Estimates, from a fitted model

# ML-estimated fundamental gap [eV]; ML-estimated volume modulus [GPa]
Cs$_{2}$Pb$_{3}$I$_{8}$ is 2.4 10.6
NaOs0.8Ta0.2O3 is 0.31 134
IN is 2.1 10.0
CsSnCl0.1Br2.9 is 1.9 17.5
La$_{6}$Ba$_{2}$O$_{11}$ is 4.9 96
Rb$_{2}$Sn$_{2}$Zn$_{3}$S$_{8}$ is 2.8 24.8
La$_{0.01}$Ce$_{0.99}$Fe$_{4}$P$_{12}$ is 0.13 146
CsEuAsO$_{3}$ is 1.9 37.9
K0.04Na0.96Sb is 0.8 20.1
Cs$_{2}$ZnSn$_{3}$Te$_{8}$ is 1.2 15.4
cubic NBr [Fm-3m] is 3.3 7.7
Fe$_{3}$Sb$_{2}$O$_{8}$ is 1.8 157
CsAl$_{3}$Se$_{5}$ is 3.5 19.0
Ge$_{0.3}$P$_{0.7}$ is 1.3 43.9
Cs4EuF6 is 3.8 24.7
Yb$_{4}$Ti(SeO)$_{4}$ is 0.9 92
In$_{2}$Cu$_{0.75}$Ag$_{0.25}$S$_{3.5}$ is 1.4 62
orthorhombic Ba$_{1.9}$YCd$_{0.1}$GaTe$_{5}$ [Cmc2$_{1}$] is 1.1 32.5
Zn$_{2}$Sb$_{0.8}$P$_{0.2}$N$_{3}$ is 2.0 149
Cs$_{5}$CoH$_{3}$S$_{5}$ is 2.6 17.7
Gd$_{0.9}$Sc$_{1.1}$Se$_{3}$ is 1.2 69
SrSbNO2 is 2.5 61
K$_{0.11}$H$_{0.1455}$Na$_{0.0045}$MnO$_{2.05}$ is 1.3 101
TlCu$_{3}$Ag$_{3}$S$_{4}$ is 1.0 55